Within ML-r²SCAN+rVV10, ZrSi(010) on a MgRh2O4(110) substrate (remark: this method failed a lab check) is found to have an ideal work of separation of 4.13 J m⁻².
Within ML-r²SCAN, the (010) facet of Cs2AgLiHfO4 [P-1] is found to have an ionization energy of 3.46 eV.
Within ML-r²SCAN, Hg2WO5 [C2/m] is found to have an elastic shear modulus of 12.1 GPa.
CaHfTeO6 [Pm] was studied in ML-r²SCAN, where its optical permittivity ε_opt equals 3.69.
SrO(100)/Mg2Sn(110), coincidence cell 2 was studied in ML-r²SCAN+rVV10 with HSE06 band edges, where its valence band lineup (SrO measured from Mg2Sn) equals -3.54 eV.
RhSi on AlGaSb2(001) was studied in ML-r²SCAN, where its interface energy equals 0.84 J m⁻².
amorphous Mg18.5Si13.1Ti9.4O49.5N9.4 was studied in ML-r²SCAN (remark: a learned potential made the glass), where its estimated band gap including tail states equals 2.63 eV.
Within ML-r²SCAN, an isolated Ti impurity in Rh [Fm-3m] is found to have a solution energy referenced to the solute's elemental chemical potential of -2.68 eV.